CoGa3As2Te2 (P-4m2), (114) surface / an ML model of the study of adsorption in HSE06 (starting from r²SCAN's structures) / S adsorption energy (HSE06) -0.17 eV